Crystal & Symmetry & Case & Functional & Result \\
\hline
CrFe3Ni2Ge5 & P4/mmm & (210) surface & an ML model of the study of adsorption in HSE06 (starting from r2SCAN's structures) & adsorption energy of OH by HSE06 -0.49 eV \\
GdGa6 & P4/nbm & (100) surface & ML-RPBE & adsorption energy of H by RPBE -0.03 eV \\